Task: estimate the ML-HSE06 result for orthorhombic Na2LiCa3Br9 (Ibam).
Answer: estimated band gap Eg 5.71 eV

Q: What does ML-HSE06 give for rhombohedral La4Ga4SiBi2Se3 (R-3)?
A: The estimated band gap Eg is 0.00 eV.